Estimated by a model fitted to DFT

ML-estimated HSE06 predicts that a C–Sn defect pair (C<sub>O</sub>–Sn<sub>Al</sub>) in α-aluminium oxide (R-3c) (remark: shallow levels aren't counted) has a transition level above valence band (+1/0) of 2.84 eV.

surrogate HSE06 gives Sn on Mg's site next to interstitial Cl in MgO (Fm-3m) (remark: shallow levels aren't counted) a transition level above valence band (+2/+1) of 3.14 eV.

ML-HSE06 predicts that a Ta–W defect pair (Ta<sub>Hf</sub>–W<sub>Hf</sub>) in monoclinic hafnium dioxide (remark: shallow levels aren't counted) has a transition level above valence band (+3/+2) of 2.63 eV.

estimated HSE06 predicts that Au on C's site next to Ca on Si's site in 3C-SiC (F-43m) (remark: shallow levels aren't counted) has a transition level above valence band (0/-1) of 1.23 eV.